{"compound": "ordered Ga0.2Al0.8P", "space_group": "Imm2", "method": "ML-hybrid DFT (HSE06)", "predicted bandgap energy [eV]": 2.3}
{"compound": "Al0.125Ga0.875As0.875P0.125/In0.5Al0.4375Ga0.0625P interface grown on InP(110)", "method": "ML-HSE06+SOC", "remark": "this method failed a lab check", "valence band discontinuity ΔEv (positive if higher in Al0.125Ga0.875As0.875P0.125) [eV]": 0.6}
{"compound": "TbSBr", "space_group": "P2_1/c", "method": "ML-r²SCAN+rVV10", "Tr(κL)/3 of the isotopically pure material at 300 K (BTE, r2SCAN functional) [W/m·K]": 2.1}
{"compound": "BaHf0.5Ge0.5O3/SrHfO3 interface grown on LSAT(001)", "method": "an ML model of a dielectric-dependent hybrid+SOC", "remark": "this method failed a lab check", "conduction band discontinuity ΔEc (positive if higher in SrHfO3) [eV]": -0.2}
{"compound": "Y2PbAt2", "space_group": "R-3m", "method": "ML-hybrid DFT (HSE06)", "predicted bandgap energy [eV]": 0.3}
{"compound": "Rb3ScTa2O8", "space_group": "P-3m1", "system": "(0001) surface", "method": "ML-DFT (r2SCAN)", "IP [eV]": 6.0}
{"compound": "In0.6875Ga0.3125As0.875Sb0.125/Al0.9375Ga0.0625As0.0625Sb0.9375 interface grown on InAs(110)", "method": "ML-HSE06+SOC", "remark": "this method failed a lab check", "valence band discontinuity ΔEv (positive if higher in In0.6875Ga0.3125As0.875Sb0.125) [eV]": -0.1}
{"compound": "Ni8Sn7GeAs16", "space_group": "I-4", "method": "ML-HSEsol", "predicted bandgap energy [eV]": 0.0}